Estimates for ideal, clean interfaces

| Crystal | Theory | Remark | Work of separation [J/m²] |
|---|---|---|---|
| Imm2 Cu2SnTe3(121) on a Pnma GeS(100) substrate | ML-estimated r2SCAN+rVV10 | this method failed a lab check: work of separation | 0.35 |
| P6_3/mmc MnAs(10-10) on a Fddd RuGa2(010) substrate | ML-estimated r2SCAN+rVV10 | this method failed a lab check: work of separation | 2 |
| R-3m MoB2(10-14) on Pnma ScAlO3(100) | ML-estimated r2SCAN+rVV10 | this method failed a lab check: work of separation | 1.56 |
| Fd-3m TiW(111) [bcc (111)] on a Fm-3m Ir2P(111) substrate | ML-estimated r2SCAN+rVV10 | - | 6.55 |
| I4/mmm Th2N2Te(102) on a R-3m Ca2PI(0001) substrate | ML-estimated r2SCAN+rVV10 | - | 0.31 |
| P2_1/c Pt5Se4(001) on a Pm-3m SrTiO3(100) substrate | ML-estimated r2SCAN+rVV10 | this method failed a lab check: work of separation | 0.78 |
| Fd-3m NdMg2(111) on a Pm-3m ZrRu(100) substrate | ML-estimated r2SCAN+rVV10 | - | 3.62 |
| P6/mmm TaB2(10-11) on a P6_3/mmc ZrNi3(0001) substrate | ML-estimated r2SCAN+rVV10 | - | 3.82 |
| P6_3/mmc Ti3Al(0001) on a R-3m Bi2Te2Se(0001) substrate | ML-estimated r2SCAN+rVV10 | this method failed a lab check: work of separation | 1.43 |
| Fddd TiGe2(010) on a Fm-3m PbSe(111) substrate | ML-estimated r2SCAN+rVV10 | this method failed a lab check: work of separation | 0.71 |
| Fd-3m Ti2C(110) on Fm-3m La(110) | ML-estimated r2SCAN+rVV10 | - | 3.07 |
| Fm-3m YP(100) on an I4/mmm Ba2ZnN2(110) substrate | ML-estimated r2SCAN+rVV10 | this method failed a lab check: work of separation | 0.97 |
| P63/mmc V2AlC(0001) on I4/mmm Gd2BiO2(101) | ML-estimated r2SCAN+rVV10 | - | 2.7 |
| Cmcm InI(010) on a R-3 NaBiO3(0001) substrate | ML-estimated r2SCAN+rVV10 | - | 0.5 |
| I4/m Nb5Se4(100) on Pm-3m FeNi3(110) | ML-estimated r2SCAN+rVV10 | - | 2.48 |
| Fm-3m Au(100) on a Fm-3m PtSn2(110) substrate | ML-estimated r2SCAN+rVV10 | - | 1.93 |